Predictions of a model fitted to DFT (not calculations):

According to ML-r2SCAN, amorphous Si65Y35 oxynitride with 23% N (remark: a learned potential made the glass) has a predicted gap with tail states of 3.75 eV.
According to ML-HSE06, a-Si₄As₂₇Te₁₃Se₂₂S₃₄ (at.%) (remark: a learned potential made the glass) has a predicted gap without tail states of 2.18 eV.